These calculated values have been blurred a little, so none is exact

Compound; Case; Functional; Binding energy with pair and constituents neutral [eV]
rutile SnO2; nearest-neighbor pair of a H atom at an interstitial site and substitutional Zn on the Sn sublattice; approximate HSE06; 3.14